Estimates, from a fitted model

# ML-estimated volume per atom V₀ [Å³ per atom]; ML-estimated formation enthalpy [eV atom⁻¹]
La<sub>2</sub>U<sub>3</sub>Ni<sub>6</sub>H<sub>11</sub>, 11.1 -0.43
K<sub>0.08</sub>Rb<sub>1.92</sub>ThSi<sub>3</sub>O<sub>9</sub>, 16.0 -3.20
U<sub>3</sub>H<sub>2</sub>S<sub>10</sub>, 22 -1.07
Na<sub>2</sub>ThSb<sub>3</sub>O<sub>18</sub>, 15.2 -1.28
Cs<sub>4</sub>NpO<sub>5</sub>, 23 -2.31
UAs2H2CO7 (Pbca), 13.8 -1.74
ErPo, 30 -1.29
Na2UCrI2O12, 15.1 -1.65
U<sub>0.98</sub>Ge<sub>0.02</sub>BrN, 21 -1.84
NpHg<sub>2</sub>, 23 -0.28
Th<sub>2</sub>Fe<sub>2</sub>Sn, 22 -0.34
UTa<sub>2</sub>As<sub>2</sub>, 19.2 -0.71
C2 Ce2 U1, 20 -0.44
UGa2Ni2, 16.1 -0.47
U<sub>5</sub>In<sub>11</sub>Ni<sub>6</sub>, 20 -0.29
Th<sub>2</sub>BNbO<sub>8</sub>, 13.0 -3.49
PuNiGe, 18.1 -0.65
Th<sub>7</sub>InOs<sub>4</sub>Zn<sub>12</sub>, 19.9 -0.38
UWO<sub>3</sub>, 12.8 -2.69
Rb<sub>8</sub>ThTe<sub>6</sub>O<sub>24</sub>, 16.8 -1.78
Rb<sub>2</sub>UTi<sub>4</sub>O<sub>12</sub>, 14.6 -3.14
Th<sub>4</sub>Tm<sub>11</sub>S<sub>22</sub>, 23 -2.32
SrLiNa<sub>3</sub>U<sub>3</sub>O<sub>12</sub>, 13.9 -3.01
URb<sub>2</sub>Cl<sub>4</sub>O<sub>2</sub>, 27 -2.43